Output of a DFT surrogate.

* KGe3Si2 in C2/m: ML-GGA-PBEsol heat of formation -0.1 eV per atom